Task: estimate the ML-DFT-HSE06 result for C25H27N3O4 (space group P1).
Answer: estimated band gap 3.7 eV

Q: What does ML-DFT-r2SCAN give for Al4 Be4 Ca1 N8 Sr1 (space group P1)?
A: The bulk elastic modulus is 169 GPa.

Task: estimate the ML-DFT-r2SCAN result for Al7 Mg16 Pt8 Zr1 (space group C2).
Answer: intraband plasma frequency 2.9 eV

Q: What does ML-r2SCAN with HSE06 band edges give for TiRh3 on GaAs(001) (remark: this method failed a lab check)?
A: The E_c − E_F at the interface is 0.6 eV.

Q: What does ML-DFT-r2SCAN give for Co–Fe–B metallic glass (77 at.% Co, 2 at.% Fe and 21 at.% B) (remark: a learned potential made the glass)?
A: The energy of formation ΔE_f is 0.0 eV atom⁻¹.

Q: What does ML-DFT-r2SCAN give for Mg3SeS2 (space group Immm)?
A: The optical dielectric constant calculated with r2SCAN is 5.2.

Task: estimate the ML-DFT-HSE06 result for B8H14O5 (space group P21).
Answer: estimated band gap 7.2 eV

Task: estimate the ML-DFT-r2SCAN result for crystalline Sn in contact with amorphous HfSiO₄, with 4.5 interfacial O atoms per nm² (remark: a learned potential made the glass).
Answer: unrelaxed W_sep 1.5 J m⁻²

Task: estimate the ML-r2SCAN+rVV10 result for P4/mmm K2PtCl4(111) on Fm-3m Cu(100) (remark: this method failed a lab check).
Answer: separation work 0.8 J m⁻²

Q: What does ML-DFT-r2SCAN give for Ca2 Cs1 Hf1 Nb2 O10 Rb1 (space group P2₁/c)?
A: The total (electronic + ionic) dielectric constant is 27.

Q: What does ML-r2SCAN with hybrid band edges give for amorphous Zr0.9Si0.1O1.22N0.52 on InGaAs2 (remark: a learned potential made the glass; this method failed a lab check)?
A: The electron barrier height is 1.8 eV.

Task: estimate the ML-r2SCAN+rVV10 result for a Cs2 S4 W1(001) slab (space group Pnma).
Answer: γ_surf 0.2 J m⁻²

Q: What does ML-r2SCAN+rVV10 give for tetragonal NbGa₃ (101) grown on cubic BeTe (110) (remark: this method failed a lab check)?
A: The separation work is 1.0 J m⁻².

Q: What does ML-DFT-r2SCAN give for Ba2 In1 (space group I4/mmm)?
A: The electrical resistivity at 300 K is 71 uOhm cm.

Q: What does ML-r2SCAN with hybrid band edges give for amorphous BeGeO₃ on top of GaN (remark: a learned potential made the glass; this method failed a lab check)?
A: The electron barrier height is 1.7 eV.

Q: What does ML-HSE06+SOC give for AlSb/In0.75Al0.25As on GaSb(001) (remark: this method failed a lab check)?
A: The barrier height for electrons going from AlSb to In₀.₇₅Al₀.₂₅As is -1.1 eV.